Machine-learning estimates, not calculations

Fm-3m Ca(110) on Im-3m W(100) | surrogate r2SCAN+rVV10 | interfacial work of separation: 2.28 J/m²
hexagonal WSe₂(0001) deposited on trigonal SiO₂(101̄0) | surrogate r2SCAN+rVV10 | interfacial work of separation: 0.37 J/m²
orthorhombic Nb₃B₄(101) deposited on hexagonal Ti₅Si₃(101̄0) | surrogate r2SCAN+rVV10 | interfacial work of separation: 4.87 J/m²
cubic VH₂(111) deposited on cubic ZrB₁₂(111) | surrogate r2SCAN+rVV10 | interfacial work of separation: 4.76 J/m²
cubic Ir(111) deposited on tetragonal ZnCN₂(110) | surrogate r2SCAN+rVV10 (remark: this method failed a lab check: work of separation) | interfacial work of separation: 1.04 J/m²
P63/mmc Ti2InN(0001) on P63/mmc Co(10-10) | surrogate r2SCAN+rVV10 | interfacial work of separation: 5.03 J/m²
OsO₂(110)–Re(0001) interface | surrogate r2SCAN+rVV10 (remark: this method has passed no lab check, and failed one on pairs that react) | interfacial work of separation: 2.9 J/m²
tetragonal Ir₃Si(101) deposited on hexagonal AcCl₃(101̄0) | surrogate r2SCAN+rVV10 (remark: this method failed a lab check: work of separation) | interfacial work of separation: 0.58 J/m²
Ta₃N₅(110)–Li(110) interface | surrogate r2SCAN+rVV10 (remark: this method failed its lab check) | interfacial work of separation: 1.67 J/m²
body-centered tetragonal In(110) deposited on trigonal BaMg₂Sb₂(0001) | surrogate r2SCAN+rVV10 (remark: this method failed a lab check: work of separation) | interfacial work of separation: 0.69 J/m²
orthorhombic Ni₃B(010) deposited on orthorhombic Ru₄Si₃(010) | surrogate r2SCAN+rVV10 | interfacial work of separation: 4.5 J/m²
tetragonal FePt(001) deposited on orthorhombic ScAlN₂(110) [wurtzite (10-10)] | surrogate r2SCAN+rVV10 (remark: this method failed a lab check: work of separation) | interfacial work of separation: 2.5 J/m²